Compound; Space group; Method; Remark; Result
junction between CaSnO₃ and LaScO₃ (substrate: AgTaO₃(001)); -; an ML model of a dielectric-dependent hybrid + spin-orbit coupling; this method failed a lab check; Ev(CaSnO₃) - Ev(LaScO₃) -0.9 eV
Ba₈Mg₁₄PtO₂₄; I4̄2m; ML-r2SCANh; -; low-frequency dielectric constant 15